V2CoC in P63/mmc | ML-DFT-r2SCAN | predicted bandgap 0.00 eV
Pt6Cd3Zn4ZrMg2 in P4/mmm | ML-DFT-r2SCAN | predicted bandgap 0.00 eV